Machine-learning estimates, not calculations

ML-estimated HSE06 run on cubic diamond (C), interstitial oxygen beside substitutional tin on the carbon sublattice finished: binding energy (positive if they attract) (between neutral defects) = 0.55 eV
estimated HSE06 run on diamond-cubic Ge (space group Fd-3m), interstitial Co next to interstitial O finished: Fermi-level-dependent binding energy at the conduction band's bottom = 0.35 eV
ML-HSE06 run on 4H-SiC, complex of a rhenium atom occupying a silicon site and an extra, interstitial fluorine atom finished: binding energy (positive if they attract) (Re_Si(-1) + F_i(-1) → Re_Si–F_i(-2)) = 0.33 eV
ML-HSE06 run on diamond cubic Si (space group Fd-3m), interstitial Cr next to interstitial vanadium (V, which isn't a vacancy) finished: binding energy of the complex (positive if bound) for Cr_i⁺ + vanadium_i⁰ ⇌ (Cr_i–vanadium_i)⁺ = 1.03 eV
ML-predicted HSE06 run on monoclinic Ga2O3, beryllium interstitial beside sodium in place of one gallium atom finished: binding energy at E_F = the conduction band's bottom = 2.14 eV
ML-estimated HSE06 run on zinc-blende ZnS (space group F-43m), complex of Al replacing a Zn atom and K on the Zn site finished: energy lowering upon pairing, Al_Zn(+1) + K_Zn(-1) → Al_Zn–K_Zn(0) = 0.54 eV
surrogate HSE06 run on wurtzite GaN, nearest-neighbor pair of a F atom at an interstitial site and substitutional As on the N sublattice finished: defect-pair binding energy for As_N(+1) + F_i(+1) + h⁺ → As_N–F_i(+3) = 1.68 eV
ML-predicted HSE06 run on monoclinic HfO2, nearest-neighbor pair of a Na interstitial and Lu replacing a Hf atom finished: charge-conserving binding energy for Lu_Hf(-1) + Na_i(+1) → Lu_Hf–Na_i(0) = 0.33 eV
estimated HSE06 run on monoclinic ZrO2 (space group P21/c), interstitial Co next to interstitial F finished: fixed-charge binding energy (q = +2) = 0.75 eV
ML-HSE06 run on anatase TiO2, complex of Hf replacing a Ti atom and substitutional Y on the Ti sublattice finished: complex binding energy with E_F at the conduction band's bottom = -0.08 eV
estimated HSE06 run on 2H-MoS2 (space group P63/mmc), In on the Mo sublattice paired with Sr at a site normally held by Mo at nearest-neighbour distance finished: complex binding energy, In_Mo(-1) + Sr_Mo(0) + h⁺ → In_Mo–Sr_Mo(0) = 0.88 eV
estimated HSE06 run on bixbyite In2O3, 1NN complex of one Ca atom in place of a host In atom with the Mo-on-In substitution finished: stabilization energy of the pair in Ca_In(-1) + Mo_In(+2) → Ca_In–Mo_In(+1) = 0.97 eV
ML-predicted HSE06 run on rhombohedral LaAlO3, nearest-neighbor pair of a Fe atom at an interstitial site and Zn at an Al site finished: pair binding energy at total charge +1 = 0.74 eV
ML-HSE06 run on zinc-blende SiGe, Pd on Si's site next to a vacancy of Ge, an ordered alloy finished: binding energy of the neutral pair = 2.08 eV
ML-estimated HSE06 run on 2H-WSe2, interstitial F atom immediately neighbouring a single La atom replacing W finished: pair binding energy (La_W(-2) + F_i(-1) → La_W–F_i(-3)) = -0.23 eV
ML-HSE06 run on Hf0.5Zr0.5O2 in hafnia's polar orthorhombic form, with Hf and Zr in alternate (001) planes, La substituting for Zr and the C_Zr substitutional defect side by side finished: binding energy with the Fermi level at the conduction band's bottom = 0.13 eV
ML-predicted HSE06 run on alpha-Al2O3 (space group R-3c), Sn in place of one Al atom paired with Zr substituting for Al finished: association energy for Sn_Al(-1) + Zr_Al(-1) → Sn_Al–Zr_Al(-2) = 1.04 eV
ML-predicted HSE06 run on HfSiO4 (space group I41/amd), Be_Si substitution next to a N_O substitution finished: complex binding energy, Be_Si(0) + N_O(+4) → Be_Si–N_O(+4) = 4.89 eV
estimated HSE06 run on argutite (GeO2), complex of C at a site normally held by Ge and As at a site normally held by Ge at nearest-neighbour separation finished: binding energy of the +1 complex = 0.33 eV
surrogate HSE06 run on rutile SnO2 (space group P42/mnm), Hf on Sn's site next to Si on O's site finished: neutral-state association energy = 0.06 eV
surrogate HSE06 run on β-Si3N4, P at a site normally held by Si and the Ca_Si substitutional defect on neighbouring sites finished: complex binding energy, Ca_Si(-2) + P_Si(+1) → Ca_Si–P_Si(-1) = 1.68 eV
ML-HSE06 run on low quartz (SiO2), nearest-neighbor pair of sulfur in place of one oxygen atom and copper at a silicon site finished: binding energy in the neutral charge state = 4.39 eV
ML-estimated HSE06 run on zinc-blende GaP (space group F-43m), interstitial lithium beside a strontium atom occupying a gallium site finished: binding energy when E_F lies at the valence band's top = 0.31 eV
ML-predicted HSE06 run on wurtzite ZnO, Al_Zn-C_i pair finished: charge-conserving binding energy for Al_Zn(+1) + C_i(+1) → Al_Zn–C_i(+2) = -0.63 eV